Machine-learning estimates, not calculations

Q: What does ML-r²SCAN+rVV10 give for a Pt (001) coating on YSi (111) (CrB type) (remark: this method has passed no lab check, and failed one on pairs that react)?
A: The work of separation is 4.4 J/m².

Q: What does ML-r²SCAN+rVV10 give for P6<sub>2</sub>22 NbGe<sub>2</sub> (10-10) with a P6/mmm LaZn<sub>5</sub> (10-10) overlayer?
A: The work of separation is 2.8 J/m².

Task: estimate the ML-r²SCAN+rVV10 result for P-62m NaO (10-10) with a Pnma TiB (001) overlayer (remark: this method failed a lab check: work of separation).
Answer: work of separation 4.8 J/m²

Q: What does ML-r²SCAN+rVV10 give for Fm-3m SrF<sub>2</sub> (110) with an I4/mmm MoSi<sub>2</sub> (110) overlayer (remark: this method failed a lab check: work of separation)?
A: The work of separation is 0.7 J/m².

Q: What does ML-r²SCAN+rVV10 give for Pm-3m VTc(111) on Pm-3m RuAl(100)?
A: The work of separation is 6 J/m².

Q: What does ML-r²SCAN+rVV10 give for P-6m2 TaN(10-10) on R-3m LiCoO2(10-14) (remark: this method failed a lab check: work of separation)?
A: The work of separation is 2.6 J/m².

Task: estimate the ML-r²SCAN+rVV10 result for R3m GeTe (11-20) with an Imma Zn<sub>2</sub>SnO<sub>4</sub> (010) [spinel (110)] overlayer.
Answer: work of separation 1.5 J/m²

Q: What does ML-r²SCAN+rVV10 give for Fm-3m TbTe (100) with an I4/mmm In (101) overlayer?
A: The work of separation is 0.8 J/m².

Task: estimate the ML-r²SCAN+rVV10 result for Fm-3m AgCl (100) with a P2<sub>1</sub>/c Ba<sub>2</sub>Bi<sub>2</sub>O<sub>5</sub> (100) overlayer.
Answer: work of separation 0.6 J/m²

Q: What does ML-r²SCAN+rVV10 give for R-3 La<sub>4</sub>Ti<sub>3</sub>O<sub>12</sub> (01-12) with a C2/m TaTe<sub>2</sub> (20-1) overlayer (remark: this method failed a lab check: work of separation)?
A: The work of separation is 0.5 J/m².

Q: What does ML-r²SCAN+rVV10 give for Pm-3m LaAlO<sub>3</sub> (110) with a Pm-3m TiRe (111) overlayer (remark: this method failed a lab check: work of separation)?
A: The work of separation is 2.2 J/m².

Task: estimate the ML-r²SCAN+rVV10 result for P6<sub>3</sub>/mmc Hf (0001) with a Pm-3m TiIr<sub>3</sub> (111) overlayer.
Answer: work of separation 5.7 J/m²

Q: What does ML-r²SCAN+rVV10 give for an Al<sub>3</sub>Sc (111) coating on SrHfO<sub>3</sub> (001) (orthorhombic perovskite type) (remark: this method failed a lab check: a work of adhesion's change between two substrates)?
A: The work of separation is 1.3 J/m².

Task: estimate the ML-r²SCAN+rVV10 result for I4/mcm CuAl2(211) on P-6m2 TaN(10-11).
Answer: work of separation 3.6 J/m²

Task: estimate the ML-r²SCAN+rVV10 result for P-3m1 HfS<sub>2</sub> (0001) with a P6<sub>3</sub>/mmc Mo<sub>2</sub>GaC (10-12) overlayer (remark: this method failed a lab check: work of separation).
Answer: work of separation 1.1 J/m²

Task: estimate the ML-r²SCAN+rVV10 result for Cmcm ZrTe5(010) on R-3m PtTe(0001).
Answer: work of separation 0.3 J/m²

Task: estimate the ML-r²SCAN+rVV10 result for Pm-3m ThTe(110) on Pnma YScO3(001) (remark: this method failed a lab check: work of separation).
Answer: work of separation 1.9 J/m²

Q: What does ML-r²SCAN+rVV10 give for Fm-3m Ba<sub>2</sub>MgWO<sub>6</sub> (100) with a Fm-3m MgO (100) overlayer?
A: The work of separation is 2.1 J/m².

Task: estimate the ML-r²SCAN+rVV10 result for Pnma Ir<sub>3</sub>Si<sub>4</sub> (100) with a Fm-3m ScS (100) overlayer.
Answer: work of separation 2 J/m²

Task: estimate the ML-r²SCAN+rVV10 result for I4<sub>1</sub>/a ZrGeO<sub>4</sub> (001) with a Pnma Ca<sub>2</sub>Sn (100) overlayer.
Answer: work of separation 1.2 J/m²

Q: What does ML-r²SCAN+rVV10 give for Pna2<sub>1</sub> MgSiN<sub>2</sub> (100) with a P-3m1 Ce<sub>2</sub>N<sub>2</sub>Se (01-11) overlayer?
A: The work of separation is 1.4 J/m².

Q: What does ML-r²SCAN+rVV10 give for P42/mnm TaO2(101) on P-6m2 NbN(10-10)?
A: The work of separation is 2.6 J/m².

Task: estimate the ML-r²SCAN+rVV10 result for Cmcm CaSO<sub>4</sub> (100) with a P4<sub>2</sub>/nmc ZrO<sub>2</sub> (101) overlayer.
Answer: work of separation 1 J/m²

Q: What does ML-r²SCAN+rVV10 give for F-43m CdTe (100) with a Pm-3m PaIr<sub>3</sub> (100) overlayer (remark: this method failed a lab check: work of separation)?
A: The work of separation is 2.3 J/m².